# A fitted model's guesses for known or invented materials

LaY2NbO7 (Cmcm) | ML-r²SCAN+rVV10 | estimated band gap E_g 3.37 eV
La4Sb4MoO9 (I4/mmm) | ML-r²SCAN+rVV10 | estimated band gap E_g 0.00 eV
CaMnBe8Os6 (Imma) | ML-r2SCAN meta-GGA | estimated band gap E_g 0.00 eV
CuV3O8 (Iba2) | ML-r2SCAN meta-GGA | estimated band gap E_g 0.23 eV
Sr3NbAl12Au10 (P3) | ML-r2SCAN meta-GGA | estimated band gap E_g 0.00 eV
Sn6Be5Cu (Immm) | ML-r2SCAN meta-GGA | estimated band gap E_g 0.00 eV
LaGaOSe2 (C2/m) | ML-r2SCAN meta-GGA | estimated band gap E_g 1.64 eV
KPrSiS4 (C2/m) | ML-r²SCAN+rVV10 (remark: 4f levels left out) | estimated band gap E_g 2.88 eV
SrMgZn6GeIr (F-43m) | ML-r2SCAN meta-GGA | estimated band gap E_g 0.00 eV
Y4Rh3Ga (Pmm2) | ML-r2SCAN meta-GGA | estimated band gap E_g 0.00 eV
Hf9AlAu4 (I4/mcm) | ML-r2SCAN meta-GGA | estimated band gap E_g 0.00 eV
Mn4Al3Te (Cmmm) | ML-r2SCAN meta-GGA | estimated band gap E_g 0.00 eV
Ca3PdSb3 (C2/m) | ML-r²SCAN+rVV10 | estimated band gap E_g 0.00 eV
RbKAuBi (Pbcm) | ML-r²SCAN+rVV10 | estimated band gap E_g 1.16 eV
H7C11IN4O4 (C2/c) | ML-r²SCAN+rVV10 | estimated band gap E_g 1.95 eV
Ba6Al10O21 (P-1) | ML-r2SCAN meta-GGA | estimated band gap E_g 4.24 eV